To the reader: each result here is what a machine-learned model estimates the named functional would give, not a calculation or measurement. Some random noise has been added.

The estimated r2SCAN+rVV10 data give the relaxed interfacial work of separation for Os (0001) on ZnO (10-10) with O at a coverage of 0.62 ML where the two meet (remark: this method failed a lab check: a work of adhesion's change between two substrates) as 0.6 J/m².
Modelling the Bi (0001)/Ta2Si (101) boundary decorated with a sheet density of 4.9e14 P atoms per cm² (remark: not checked against measurements) with estimated DFT-r2SCAN, one finds that the impurity-modified work of separation is about 0.4 J/m².
With the estimated DFT-HSE06 functional, the complex binding energy for neutral defects (isolated defects minus complex) for Sᵢ-Au_Ca in cubic calcium fluoride works out to 3.3 eV.
[estimated DFT-r2SCAN] The relaxed separation work for V-terminated V2AlC (0001) covered first with H at 12.2 atoms per nm² and then with V (110) (remark: not checked against measurements) is 3.73 J/m².
